Formula; Symmetry; Theory; Remark; Highest zone-center phonon [cm-1]
V11Fe; Immm; ML-r2SCAN meta-GGA; without LO-TO splitting; 324
LiAs3O8; P2_1/c; ML-r²SCANh; without LO-TO splitting; 932
GeO4Te; Pnma; ML-r²SCAN+D4; without LO-TO splitting; 861
HgGeB2O6; R-3; ML-r²SCANh; without LO-TO splitting; 1241
Ga2In3Nb4Ta2Si4; Cmcm; ML-r2SCAN meta-GGA; without LO-TO splitting; 403
Gd2SrO4; Fd-3m; ML-r2SCAN meta-GGA; without LO-TO splitting; 540
C13H10BrNO; P21; ML-r²SCAN0; without LO-TO splitting; 3218
HgZn3V8S6O18; C2/c; ML-r²SCAN+U; without LO-TO splitting; 936